Machine-learning estimates

Within ML-r²SCAN+rVV10, InYBa2Te5 (Cmc2_1) (evaluated at temperature T = 300 K) is found to have a heat-capacity-weighted anharmonic linewidth (% of frequency) of 1.68.

Sn2ZnCdAs4 (I-4) (evaluated at temperature T = 300 K) was studied in ML-DFT (r2SCAN), where its heat-capacity-weighted anharmonic linewidth (% of frequency) equals 1.05.